Machine-learning estimates, not calculations

ML-r2SCAN+rVV10 predicts that C2/m Nb2Se(001) on Cmcm TiSi2(001) has an ideal work of separation of 1.96 J/m2.

ML-r2SCAN+rVV10 predicts that the titanium disilicide (010) [Cmcm]/cubic tin telluride (100) interface (remark: this method failed a lab check: work of separation) has an ideal work of separation of 1.6 J/m2.

ML-r2SCAN+rVV10 gives the L12 NbRh₃(110)/orthorhombic lanthanum gallate (001) interface (remark: this method failed a lab check: work of separation) an ideal work of separation of 2.4 J/m2.

ML-r2SCAN+rVV10 gives the rock-salt protactinium nitride (111)/rhombohedral KErS₂(0001) interface (remark: this method failed a lab check: work of separation) an ideal work of separation of 0.39 J/m2.

ML-r2SCAN+rVV10 predicts that the rock-salt lithium iodide (100)/defect chalcopyrite zinc aluminum telluride (100) interface has an ideal work of separation of 0.18 J/m2.

ML-r2SCAN+rVV10 gives the orthorhombic germanium selenide (100)/orthorhombic potassium aurate (001) interface an ideal work of separation of 0.27 J/m2.

ML-r2SCAN+rVV10 gives the monoclinic Co₂Al₉(001)/tetragonal dysprosium oxytelluride (101) interface (remark: this method failed a lab check: work of separation) an ideal work of separation of 1.48 J/m2.

ML-r2SCAN+rVV10 gives Im-3m Mo(111) on I4/m Zr5Te4(110) an ideal work of separation of 2.07 J/m2.

ML-r2SCAN+rVV10 predicts that the orthorhombic Fe₃Al₂Si₄(001)/L-Mg₂NF(101) interface (remark: this method failed a lab check: work of separation) has an ideal work of separation of 1.47 J/m2.

ML-r2SCAN+rVV10 predicts that the A15 Nb₃Au(111)/cubic nickel monoaluminide (111) interface has an ideal work of separation of 4.84 J/m2.

ML-r2SCAN+rVV10 gives the monoclinic Bi₂In₄S₉(100)/trigonal SrZn₂P₂(101̄1) interface an ideal work of separation of 0.44 J/m2.

ML-r2SCAN+rVV10 gives the rhombohedral SmSI(0001)/cubic aluminum phosphide (111)A interface an ideal work of separation of 0.33 J/m2.

ML-r2SCAN+rVV10 gives the orthorhombic platinum digermanide (110)/rock-salt protactinium nitride (100) interface an ideal work of separation of 2.04 J/m2.

ML-r2SCAN+rVV10 predicts that the orthorhombic Ba₂ZnBi₂(110)/rhombohedral indium monoselenide (0001) interface has an ideal work of separation of 0.38 J/m2.

ML-r2SCAN+rVV10 predicts that the fcc platinum(110)/hexagonal hafnium diboride (101̄1) interface has an ideal work of separation of 4.75 J/m2.

ML-r2SCAN+rVV10 gives the hexagonal zinc(0001)/tetragonal CoPt(100) interface an ideal work of separation of 3.53 J/m2.

ML-r2SCAN+rVV10 gives Fm-3m Na2Se(111) on Fd-3m Ge(100) an ideal work of separation of 0.57 J/m2.

ML-r2SCAN+rVV10 predicts that the orthorhombic diniobium carbide (201)/hexagonal magnesium diboride (101̄1) interface has an ideal work of separation of 3.41 J/m2.

ML-r2SCAN+rVV10 predicts that calcium(111) on dititanium nitride (111) (remark: this method has passed no lab check, and failed one on pairs that react) has an ideal work of separation of 1.66 J/m2.

ML-r2SCAN+rVV10 predicts that the cubic LuRh₂(110)/cubic MgAu(110) interface has an ideal work of separation of 2.78 J/m2.

ML-r2SCAN+rVV10 gives the MAX-phase Ti₂AlN(0001)/fluorite-type praseodymium dihydride (111) interface an ideal work of separation of 2.42 J/m2.

ML-r2SCAN+rVV10 predicts that the orthorhombic platinum digermanide (101)/CsCl-type PrHg(110) interface has an ideal work of separation of 2.28 J/m2.

ML-r2SCAN+rVV10 gives Fd-3m LaNi2(111) on P-3m1 Co2AlSi2(0001) an ideal work of separation of 2.82 J/m2.

ML-r2SCAN+rVV10 gives the fcc gold(110)/cubic sodium bromide (100) interface (remark: this method failed a lab check: work of separation) an ideal work of separation of 0.51 J/m2.